Values estimated by a neural network for real and hypothetical materials.

## orthorhombic Cs4H2ClF (Imma)
ML-r²SCAN+rVV10 results
mean electron mass: 0.7 m_e

## triclinic C8H18N2O4 (P-1)
ML-r²SCAN+rVV10 results
mean electron mass: 4 m_e

## orthorhombic Li3Ag2H10Se5I5 (Pmma)
ML-r²SCAN+rVV10 results
mean electron mass: 0.6 m_e

## triclinic P3H15W3N3S4 (P-1)
ML-r²SCAN+rVV10 results
mean electron mass: 3 m_e

## rhombohedral LuYMgSnO6 (R3)
ML-r2SCAN results
mean electron mass: 0.4 m_e

## rhombohedral MgSbSiF9 (R3c)
ML-r²SCAN+rVV10 results
mean electron mass: 2.0 m_e

## triclinic Rb3Sn3Se4Br7Cl6 (P-1)
ML-r²SCAN+rVV10 results
mean electron mass: 1.5 m_e

## trigonal La6Ge5Pt2Se2S14 (P3)
ML-r2SCAN results
mean electron mass: 0.9 m_e

## triclinic C7H2BrF4NO (P-1)
ML-r²SCAN+rVV10 results
mean electron mass: 5 m_e

## monoclinic BeInAlTe2Se2 (C2)
ML-r²SCAN+rVV10 results
mean electron mass: 0.4 m_e

## monoclinic Ba7MgGe3O11 (Cc)
ML-r2SCAN results
mean electron mass: 2.0 m_e

## monoclinic CsCaHgCl5 (C2/c)
ML-r²SCAN+rVV10 results
mean electron mass: 0.7 m_e